# A fitted model's guesses for real and hypothetical materials (not first-principles results)

1. Mg2BeWN4 (magnesium beryllium tungsten nitride) (I-42m, #121), temp. 300 K: ML-r²SCAN lattice component of thermal diffusivity 13.8 mm²/s
2. Y3Pd2Ge4 (C2/m): ML-r²SCAN maximum Drude plasma frequency 3.55 eV
3. LiSb (Cmcm): ML-r2SCAN+rVV10 elastic modulus (E) 42.9 GPa
4. LaSeF(10-10)/Cu3NbSe4(110): ML-r2SCAN+rVV10 with HSE06 band edges ΔE_c (LaSeF relative to Cu3NbSe4) -0.09 eV